CaAg2GeS4(0001) slab in P3121, no. 152 / ML-r2SCAN meta-GGA / ionization potential 5.08 eV
Ca2MgH6(0001) slab in P-3m1, no. 164 / ML-r2SCAN meta-GGA / ionization potential 4.32 eV
CuSiO3 in Amm2, (001) surface / ML-r²SCAN+U+rVV10 / ionization potential 7.27 eV
C3H5N5O3Zn in Cc, (010) surface / ML-r²SCAN+rVV10 / ionization potential 6.60 eV